Learned estimates of DFT results (not first-principles results).

With ML-r2SCAN with HSE06 band edges, we obtain for the NbRh$_3$/Si(110) interface (remark: this method failed a lab check) a Schottky barrier height for electrons of 0.6 eV.